Estimates for ideal, clean interfaces

According to ML-r2SCAN+rVV10, Cmcm MgTi2O5(110) on R-3 MgPdF6(01-12) has a work of separation of 0.83 J/m².